{"compound": "AgSn4Nb7", "space_group": "P-3m1", "method": "ML-r²SCAN+D4", "formation energy [eV/atom]": -0.10}
{"compound": "K₄Mg₈Ge₉Bi₄Se₃", "space_group": "No. 2", "method": "ML-r²SCAN+rVV10", "formation energy [eV/atom]": -0.51}
{"compound": "Mn2Hf2O5", "space_group": "P63/mmc", "method": "ML-r²SCAN+U+rVV10", "formation energy [eV/atom]": -2.79}
{"compound": "Rb₂PaU₃O₁₂", "space_group": "No. 65", "method": "ML-DFT (r2SCAN)", "formation energy [eV/atom]": -3.33}
{"compound": "CuMgScS₃", "space_group": "No. 11", "method": "ML-DFT (r2SCAN)", "formation energy [eV/atom]": -1.49}
{"compound": "Zr₅AlSb₃", "space_group": "No. 193", "method": "ML-r²SCAN+rVV10", "formation energy [eV/atom]": -0.84}
{"compound": "YRhBi", "space_group": "No. 63", "method": "ML-DFT (r2SCAN)", "formation energy [eV/atom]": -0.77}
{"compound": "CsHBr₂", "space_group": "No. 14", "method": "ML-r²SCANh", "formation energy [eV/atom]": -1.22}
{"compound": "YSc₂₉Cu₁₀Pd₇", "space_group": "No. 11", "method": "ML-DFT (r2SCAN)", "formation energy [eV/atom]": -0.37}
{"compound": "BaSnN₂", "space_group": "No. 62", "method": "ML-DFT (r2SCAN)", "formation energy [eV/atom]": -0.41}
{"compound": "LaRuZn₄", "space_group": "No. 51", "method": "ML-DFT (r2SCAN)", "formation energy [eV/atom]": -0.28}
{"compound": "SnTe3", "space_group": "Cmcm", "method": "ML-r²SCAN+rVV10", "formation energy [eV/atom]": -0.08}